ML estimates (not simulated directly).

[ML-HSE06+D3] HgSnZn2Se5 (space group #5): predicted smallest valence-to-conduction band separation at the same k-point = 1.36 eV
[ML-r2SCAN] KGe3NbO9 (space group #188): single-crystal elastic constant C11 = 114 GPa
[ML-r2SCAN] Zr2PC (space group #194): energy of cohesion = 6.81 eV/atom
[ML-r2SCAN] Lu3Al4Si6 (space group P-3m1): lowest plasmon energy ħω_pl = 16.4 eV
[ML-r2SCAN] Au3Ni2Ga3 (space group #63): lowest plasmon energy ħω_pl = 13.0 eV
[ML-r2SCAN] VEuKAs3O12 (space group #2): ΔE to next VB (same spin) = 0.008 eV
[ML-r2SCAN+U] InCdAg2F7 (space group #74): bulk modulus −V(∂P/∂V) = 67 GPa
[ML-r2SCAN] Cd3Sc5S (space group #193): transverse elastic wave velocity vt = 2.82 km/s
[ML-r2SCAN+rVV10] amorphous Sc55Ga36Ag9 oxide (remark: a learned potential made the glass): avg. CN of cations = 5.32
[ML-r2SCAN+U] VPSe2O2 (space group Pca21): electron density-of-states effective mass = 3.8 m₀
[ML-r2SCAN] Ba9TlIn2AgPd2 (space group I-4m2): single-crystal elastic constant C13 = 14 GPa
[ML-r2SCAN shifted to the HSE06 gap] TiSc3Tl3Se8 (space group #166): birefringence Δn at 589 nm = 0.29